Properties predicted by machine learning for real and hypothetical materials (not simulated directly)

amorphous Y44P33La16Hf7 oxide was studied in ML-r2SCAN (remark: a learned potential made the glass), where its static dielectric constant equals 13.9. Within ML-r2SCAN, amorphous Si0.4Al0.39Ti0.14P0.07Ox (remark: a learned potential made the glass) is found to have a static dielectric constant of 6.39. Within ML-r2SCAN, amorphous Mg38In34Zn28 oxide (remark: a learned potential made the glass) is found to have a static dielectric constant of 12.9. amorphous Hf-Al-Sr-O-N (cation ratio Hf:Al:Sr = 56:26:18, N/(N+O) = 0.58) was studied in ML-r2SCAN (remark: a learned potential made the glass), where its static dielectric constant equals 17.7.